## Ni<sub>2</sub>PdFeBe<sub>4</sub> [P4/mmm, tetragonal]
ML-r²SCAN results
estimated band-gap energy: 0.00 eV

## Ag2CuPSe4 [I-4]
ML-DD-r2SCANH with spin-orbit coupling results
estimated band-gap energy: 1.18 eV